Values estimated by a neural network for known or invented materials (not simulated directly):

[ML-HSE06 on a learned potential's paths] Lu2NiO5 (P42/mbc), Ni_{i} migration, ion charge: 3, path: the easiest: diffusion energy barrier = 0.76 eV
[ML-HSE06 on a learned potential's paths] GeSb4Te7 (P21), Te diffusion via vacancies, ion charge: -2, path: the easiest: diffusion energy barrier = 0.83 eV
[ML-HSE06 on a learned potential's paths] BaSr3Sn4O12 (P-1), Ba diffusion via vacancies, ion charge: 2, path: the easiest: diffusion energy barrier = 4.08 eV
[ML-HSE06 on a learned potential's paths] CaWO4 (I41/a), Ca migration by the interstitial mechanism, charge: 2, path: the easiest: diffusion energy barrier = 0.46 eV
[ML-r2SCAN on a learned potential's paths] Li4MgSeO6 (C2), Mg diffusion via vacancies, ion charge: 2, path: the easiest: diffusion energy barrier = 1.54 eV
[ML-r2SCAN on a learned potential's paths] Rh (Fm-3m), Rh_{i} migration, path: the easiest: diffusion energy barrier = 0.47 eV
[ML-HSE06 on a learned potential's paths] ScGaN2 (Pmc21), Sc diffusion via vacancies, ion charge: 3, path: the easiest: diffusion energy barrier = 1.51 eV
[ML-r2SCAN on a learned potential's paths] Pd5S4 (I4/m), S migration by the vacancy mechanism, path: the easiest: diffusion energy barrier = 1.12 eV
[ML-r2SCAN on a learned potential's paths] TaP (I41md), P_{i} migration, path: the easiest: diffusion energy barrier = 1.29 eV
[ML-HSE06 on a learned potential's paths] LiAlSe2 (I-42d), Al_{i} migration, ion charge: 3, path: the easiest: diffusion energy barrier = 0.89 eV
[ML-r2SCAN+rVV10 on a learned potential's paths] MgIn2P2 (P63/mmc), In migration by the interstitial mechanism, path: the easiest: diffusion energy barrier = 0.35 eV
[ML-r2SCAN+U on a learned potential's paths] Na7CuNiAg7O9 (Pmma), Na migration by the vacancy mechanism, charge: 1, path: the easiest: diffusion energy barrier = 0.60 eV
[ML-HSE06 on a learned potential's paths] Cu2PtGeS4 (I-4), Cu_{i} migration, ion charge: 1, path: the easiest: diffusion energy barrier = 0.20 eV
[ML-r2SCAN on a learned potential's paths] Y6ZnIn2 (P42/mnm), Y_{i} migration, path: the easiest: diffusion energy barrier = 0.40 eV
[ML-r2SCAN on a learned potential's paths] Tl2Sn2O7 (Fd-3m), O migration by the vacancy mechanism, charge: -2, path: the easiest: diffusion energy barrier = 0.75 eV
[ML-r2SCAN on a learned potential's paths] BaCuIn2 (Cmcm), Ba diffusion via vacancies, path: the easiest: diffusion energy barrier = 0.86 eV
[ML-HSE06 on a learned potential's paths] Zn4Te3Se (P-43m), Zn migration by the vacancy mechanism, charge: 2, path: the easiest: diffusion energy barrier = 1.16 eV
[ML-r2SCAN on a learned potential's paths] GaAl3As4 (P63/mcm), Al migration by the interstitial mechanism, charge: 3, path: the easiest: diffusion energy barrier = 0.95 eV
[ML-r2SCAN on a learned potential's paths] Sr6ZrO8 (Fm-3m), O diffusion via vacancies, ion charge: -2, path: the easiest: diffusion energy barrier = 1.97 eV
[ML-r2SCAN on a learned potential's paths] EuNi2Au9 (P6/mmm), Eu diffusion via vacancies, path: the easiest: diffusion energy barrier = 2.06 eV
[ML-r2SCAN+rVV10 on a learned potential's paths] AgHgSeI (Pmma), Ag_{i} migration, ion charge: 1, path: the easiest: diffusion energy barrier = 0.10 eV
[ML-r2SCAN on a learned potential's paths] MnCo3Ga2 (Cmmm), Co diffusion via vacancies, path: the easiest: diffusion energy barrier = 1.62 eV
[ML-HSE06 on a learned potential's paths] Sr5Ge8O21 (C2/c), Sr diffusion via vacancies, ion charge: 2, path: the easiest: diffusion energy barrier = 1.61 eV
[ML-r2SCAN on a learned potential's paths] chalcopyrite MgGeAs2, Mg_{i} migration, ion charge: 2, path: the easiest: diffusion energy barrier = 0.45 eV
[ML-r2SCAN on a learned potential's paths] Y3VPd12 (Im-3m), Pd diffusion via vacancies, path: the easiest: diffusion energy barrier = 0.99 eV
[ML-r2SCAN on a learned potential's paths] Ru2ZrIn (Fm-3m), Ru_{i} migration, path: the easiest: diffusion energy barrier = 0.39 eV
[ML-HSE06 on a learned potential's paths] LiInS2 (I-42d), Li_{i} migration, ion charge: 1, path: the easiest: diffusion energy barrier = 0.60 eV
[ML-r2SCAN on a learned potential's paths] V3Te (Pm-3n), V migration by the vacancy mechanism, path: the easiest: diffusion energy barrier = 1.31 eV
[ML-r2SCAN on a learned potential's paths] NiP2 (C2/c), P_{i} migration, path: the easiest: diffusion energy barrier = 0.92 eV
[ML-r2SCAN on a learned potential's paths] Mn3VS6 (R3), vanadium diffusion via vacancies, path: the easiest: diffusion energy barrier = 1.17 eV
[ML-r2SCAN on a learned potential's paths] olivine-type Ca2GeO4, Ca diffusion via vacancies, ion charge: 2, path: the easiest: diffusion energy barrier = 0.93 eV
[ML-r2SCAN on a learned potential's paths] Gd2Zr2O7 (Fd-3m), O diffusion via vacancies, ion charge: -2, path: the easiest: diffusion energy barrier = 0.62 eV